Neither calculated nor measured, every value below is a machine-learned model's estimate of what the named method would find. Some random noise has been added.

The value we adopt for the estimated HSE06 binding energy Eb (> 0 is attractive) for neutral defects of a Zr–W defect pair (Zr_{Si}–W_{Si}) in Si is 2.2 eV.
Method: estimated r2SCAN; property: relaxed work of adhesion; structure: the Al(111)/ε-TaN-structured TaN(11-20) interface with Cl at a dose of 8.4e14 cm^-2 (remark: not checked against measurements); value: about 0.25 J/m2.
System: a defect pair of a vanadium interstitial and a substitutional Au impurity in α-germanium; functional: estimated HSE06; Eb for neutral pair from neutral constituents (positive = bound): 1.91 eV.
Estimated HSE06 puts the association energy (neutral pair from neutral constituents, > 0 is attractive) for the Cd(Ce)-Naᵢ associate in ceria (CeO₂) (Fm3̄m, cubic) at 3.5 eV.
Applied to Au(111) on B-ended TiB2(0001) with 10.8 atoms/nm² of S where the two meet (remark: this method has passed no lab check, and failed one on pairs that react), estimated r2SCAN+rVV10 gives the film-substrate work of separation (including relaxation, with the impurity remaining on the surface where it is more stable) as 0.7 J/m2.
